The (001) surface of AgZn2AlS4 [I-42m] (from the bulk band edges) was studied in ML-HSE06, where its E_vac − E_VBM equals 6.39 eV.
Within ML-HSE06, the (10-10) surface of BaMg3HgTe5 [P63mc] (from the bulk band edges) is found to have an E_vac − E_VBM of 5.36 eV.